{"formula": "monolayer MoS₂/HfSiS interface", "xc": "ML-r2SCAN+rVV10 with HSE06 band edges", "remark": "this method failed a lab check", "electron barrier [eV]": 0.7}
{"formula": "monolayer GaTe/VTe₂ interface", "xc": "ML-r2SCAN+rVV10 with HSE06 band edges", "remark": "this method failed a lab check", "electron barrier [eV]": 1.2}